Q: What does an ML model of a dielectric-dependent hybrid+SOC give for Ba0.5Sr0.5TiO3/BaSn0.25Ti0.75O3 on KSbO3(001) (remark: this method failed a lab check)?
A: The valence-band offset (Ba0.5Sr0.5TiO3 minus BaSn0.25Ti0.75O3) is 0.3 eV.

Q: What does an ML model of a dielectric-dependent hybrid+SOC give for the NaTaO3/CaTi0.25Zr0.75O3 heterojunction, pseudomorphic on LaGa0.25Sc0.75O3(001) (remark: this method failed a lab check)?
A: The valence-band offset (NaTaO3 minus CaZr0.75Ti0.25O3) is 0.2 eV.

Task: estimate the ML model of a dielectric-dependent hybrid+SOC result for the CaTiO3/SrSn0.75Hf0.25O3 heterojunction, pseudomorphic on LaAlO3(001) (remark: this method failed a lab check).
Answer: valence-band offset (CaTiO3 minus SrHf0.25Sn0.75O3) 0.7 eV

Task: estimate the ML model of a dielectric-dependent hybrid+SOC result for Ba0.5Sr0.5Zr0.25Ge0.75O3/LaAl0.5Sc0.5O3 on SrTiO3(001) (remark: this method failed a lab check).
Answer: valence-band offset (Ba0.5Sr0.5Zr0.25Ge0.75O3 minus LaAl0.5Sc0.5O3) 0.0 eV

Task: estimate the ML model of a dielectric-dependent hybrid+SOC result for the SrZrO3/LaSc0.75Ga0.25O3 heterojunction, pseudomorphic on Sr0.5Pb0.5SnO3(001) (remark: this method failed a lab check).
Answer: valence-band offset (SrZrO3 minus LaGa0.25Sc0.75O3) -0.5 eV

Q: What does an ML model of a dielectric-dependent hybrid+SOC give for the β-Ga1.75Al0.25O3/β-In0.5Al0.5GaO3 heterojunction, pseudomorphic on β-Al1.5In0.5O3(001) (remark: this method failed a lab check)?
A: The valence-band offset (β-Al0.25Ga1.75O3 minus β-Al0.5In0.5GaO3) is -0.2 eV.

Q: What does an ML model of a dielectric-dependent hybrid+SOC give for NaTa0.25Nb0.75O3/La0.5Y0.5Al0.25Sc0.75O3 on SrTiO3(001) (remark: this method failed a lab check)?
A: The valence-band offset (NaTa0.25Nb0.75O3 minus La0.5Y0.5Al0.25Sc0.75O3) is -0.1 eV.

Q: What does an ML model of a dielectric-dependent hybrid+SOC give for β-Al0.25In0.25Ga1.5O3/β-Al0.5Ga1.5O3 on β-Al0.75In0.5Ga0.75O3(010) (remark: this method failed a lab check)?
A: The valence-band offset (β-Al0.25In0.25Ga1.5O3 minus β-Al0.5Ga1.5O3) is -0.1 eV.

Task: estimate the ML model of a dielectric-dependent hybrid+SOC result for the β-Ga0.5Al1.5O3/β-Ga1.25Al0.75O3 heterojunction, pseudomorphic on β-Ga2O3(001) (remark: this method failed a lab check).
Answer: valence-band offset (β-Al1.5Ga0.5O3 minus β-Al0.75Ga1.25O3) -0.2 eV

Q: What does an ML model of a dielectric-dependent hybrid+SOC give for the β-Ga1.75In0.25O3/β-AlGa0.75In0.25O3 heterojunction, pseudomorphic on β-Al0.75In0.25GaO3(010) (remark: this method failed a lab check)?
A: The valence-band offset (β-In0.25Ga1.75O3 minus β-AlIn0.25Ga0.75O3) is 0.0 eV.

Task: estimate the ML model of a dielectric-dependent hybrid+SOC result for the AgNbO3/SrTiO3 heterojunction, pseudomorphic on GdScO3(001) (remark: this method failed a lab check).
Answer: valence-band offset (AgNbO3 minus SrTiO3) 0.5 eV

Task: estimate the ML model of a dielectric-dependent hybrid+SOC result for Ba0.5Sr0.5HfO3/Ba0.5Sr0.5GeO3 on Ba0.5Ca0.5ZrO3(001) (remark: this method failed a lab check).
Answer: valence-band offset (Ba0.5Sr0.5HfO3 minus Ba0.5Sr0.5GeO3) -0.7 eV

Q: What does an ML model of a dielectric-dependent hybrid+SOC give for Ba0.5Pb0.5Zr0.25Ti0.75O3/CaZr0.75Ti0.25O3 on Ca0.5Pb0.5ZrO3(001) (remark: this method failed a lab check)?
A: The valence-band offset (Ba0.5Pb0.5Zr0.25Ti0.75O3 minus CaZr0.75Ti0.25O3) is 1.0 eV.

Q: What does an ML model of a dielectric-dependent hybrid+SOC give for the Pb0.5Sr0.5SnO3/LaScO3 heterojunction, pseudomorphic on SrTiO3(001) (remark: this method failed a lab check)?
A: The valence-band offset (Sr0.5Pb0.5SnO3 minus LaScO3) is 0.6 eV.

Q: What does an ML model of a dielectric-dependent hybrid+SOC give for the BaGe0.5Sn0.5O3/Ba0.5Pb0.5Sn0.25Ti0.75O3 heterojunction, pseudomorphic on BaSn0.5Ge0.5O3(001) (remark: this method failed a lab check)?
A: The valence-band offset (BaSn0.5Ge0.5O3 minus Ba0.5Pb0.5Sn0.25Ti0.75O3) is -0.6 eV.

Q: What does an ML model of a dielectric-dependent hybrid+SOC give for the Pb0.5Ca0.5ZrO3/Ag0.5K0.5SbO3 heterojunction, pseudomorphic on Ba0.5Sr0.5Zr0.75Hf0.25O3(001) (remark: this method failed a lab check)?
A: The valence-band offset (Ca0.5Pb0.5ZrO3 minus K0.5Ag0.5SbO3) is 0.4 eV.

Task: estimate the ML model of a dielectric-dependent hybrid+SOC result for β-Al1.25Ga0.75O3/β-Al1.5In0.25Ga0.25O3 on β-Al0.75Ga1.25O3(001) (remark: this method failed a lab check).
Answer: valence-band offset (β-Al1.25Ga0.75O3 minus β-Al1.5In0.25Ga0.25O3) 0.0 eV

Q: What does an ML model of a dielectric-dependent hybrid+SOC give for Ba0.5Sr0.5HfO3/SrZrO3 on PrScO3(001) (remark: this method failed a lab check)?
A: The valence-band offset (Ba0.5Sr0.5HfO3 minus SrZrO3) is 0.0 eV.

Task: estimate the ML model of a dielectric-dependent hybrid+SOC result for the Na0.5K0.5NbO3/AgNbO3 heterojunction, pseudomorphic on BiScO3(001) (remark: this method failed a lab check).
Answer: valence-band offset (K0.5Na0.5NbO3 minus AgNbO3) -0.6 eV

Task: estimate the ML model of a dielectric-dependent hybrid+SOC result for β-Al1.25In0.25Ga0.5O3/β-Al1.25In0.5Ga0.25O3 on β-Ga2O3(010) (remark: this method failed a lab check).
Answer: valence-band offset (β-Al1.25In0.25Ga0.5O3 minus β-Al1.25In0.5Ga0.25O3) 0.0 eV

Q: What does an ML model of a dielectric-dependent hybrid+SOC give for the Ag0.5K0.5TaO3/CaHfO3 heterojunction, pseudomorphic on AgNbO3(001) (remark: this method failed a lab check)?
A: The valence-band offset (K0.5Ag0.5TaO3 minus CaHfO3) is 0.5 eV.

Q: What does an ML model of a dielectric-dependent hybrid+SOC give for β-Al1.5In0.25Ga0.25O3/β-AlIn0.5Ga0.5O3 on β-In0.5Ga1.5O3(010) (remark: this method failed a lab check)?
A: The valence-band offset (β-Al1.5In0.25Ga0.25O3 minus β-AlIn0.5Ga0.5O3) is -0.1 eV.

Task: estimate the ML model of a dielectric-dependent hybrid+SOC result for the Na0.5K0.5TaO3/Pb0.5Ba0.5ZrO3 heterojunction, pseudomorphic on GdScO3(001) (remark: this method failed a lab check).
Answer: valence-band offset (K0.5Na0.5TaO3 minus Ba0.5Pb0.5ZrO3) -0.9 eV

Q: What does an ML model of a dielectric-dependent hybrid+SOC give for the PbSn0.25Zr0.75O3/KTaO3 heterojunction, pseudomorphic on PbSnO3(001) (remark: this method failed a lab check)?
A: The valence-band offset (PbZr0.75Sn0.25O3 minus KTaO3) is 0.7 eV.